Properties predicted by machine learning for known or invented materials (not first-principles results)

When the ZrSiTe–1L GaS interface is calculated with ML-r²SCAN+rVV10, the energy per unit area to separate the interface into unrelaxed slabs is 0.24 J/m2.

We ran ML-r²SCAN+rVV10 on the Ru(10-10)–1L arsenene interface and found that its energy per unit area to separate the interface into unrelaxed slabs is 3.56 J/m2.

When monolayer h-BN on Ti(10-10) is calculated with ML-r²SCAN+rVV10, the energy per unit area to separate the interface into unrelaxed slabs is 1.61 J/m2.

When the Td-MoTe2–1L Sb2Te3 interface is calculated with ML-r²SCAN+rVV10, the energy per unit area to separate the interface into unrelaxed slabs is 0.27 J/m2.

When monolayer WSSe (S side down) on In(001) is calculated with ML-r²SCAN+rVV10, the energy per unit area to separate the interface into unrelaxed slabs is 0.39 J/m2.

We ran ML-r²SCAN+rVV10 on the PtTe–1L PdSe2 interface and found that its energy per unit area to separate the interface into unrelaxed slabs is 0.32 J/m2.

We ran ML-r²SCAN+rVV10 on the Re(0001)–1L SnO interface and found that its energy per unit area to separate the interface into unrelaxed slabs is 1.65 J/m2.

When the HfN(100)–1L HfSe2 interface is calculated with ML-r²SCAN+rVV10, the energy per unit area to separate the interface into unrelaxed slabs is 1.63 J/m2.